compound, symmetry, functional, result
"LuMg(100)/NdOBr(001) junction, coincidence cell 2", -, ML-r²SCAN+rVV10, interfacial dipole energy 0.21 eV
tetragonal Rb4 Sr1(001) slab, "I4/mmm, #139", ML-r2SCAN meta-GGA, directionally averaged tensile surface stress 0.05 N/m
rhombohedral Ni2 O6 S1 Zn1, "R3, #146", ML-r²SCAN+U and HSE06, total infrared absorption intensity 6821 km/mol
monoclinic Ag1 F12 Rb2 Rh3, "P21, #4", ML-r2SCAN meta-GGA, energy of the next conduction band above the lowest one 0.02 eV